# ML estimates for real and hypothetical materials

- Ga(010) on KCl(001) (rock salt structure): ML-r2SCAN+rVV10 (remark: this method failed a lab check) work of separation W$_{sep}$ 0.19 J/m2
- amorphous Sn73Al10Y17: ML-r2SCAN+rVV10 (remark: a learned potential made the glass) density (d) 5.94 g/cc
- rhombohedral CsMgCl$_{3}$ (cesium magnesium chloride) (R$\bar{3}$m), (01$\bar{1}$2) surface plane, from the bulk band edges: ML-DFT-r2SCAN valence band maximum below the vacuum level 7.02 eV
- NiSiO3 (Pbcn), (111) surface: ML-DFT-r2SCAN surface energy per unit area 1.16 J/m2
- FeZrBr6 (C2): ML-DFT-HSE06 ε$_{∞}$ 3.91
- crystalline Mo$_{3}$AlC$_{4}$ gate electrode on a-ZrO$_{2}$: ML-DFT-r2SCAN (remark: a learned potential made the glass) work of adhesion W$_{ad}$ for rigid separation 2.30 J/m2
- CuAl$_{2}$(211) (I4/mcm) contact on NaTmS$_{2}$(10$\bar{1}$4) (R$\bar{3}$m): ML-r2SCAN+rVV10 with HSE06 band edges (remark: this method failed a lab check; 4f levels left out) E$_{c}$ − E$_{F}$ at the interface 0.69 eV
- a-Si$_{0.78}$Mg$_{0.15}$Sc$_{0.07}$O$_{1.815}$: ML-DFT-r2SCAN (remark: a learned potential made the glass) E$_{form}$ -2.95 eV/atom
- monoclinic P$_{4}$O$_{3}$Te$_{6}$ (P2$_{1}$/m), (011) surface plane: ML-r2SCAN+rVV10 surface energy per unit area 0.19 J/m2
- a-In$_{0.41}$Si$_{0.32}$Al$_{0.27}$O$_{1.66}$: ML-r2SCAN with HSE06's shift (remark: a learned potential made the glass; this method failed a lab check) estimated optical band gap (Tauc) 3.66 eV
- amorphous Y48Ta25Si18Sc9 oxide: ML-DFT-r2SCAN (remark: a learned potential made the glass) estimated gap with tail states 4.12 eV
- tetragonal Ba$_{3}$Nb$_{2}$O$_{7}$ (I4/mmm), (001) surface plane: ML-DFT-r2SCAN surface energy per unit area 0.48 J/m2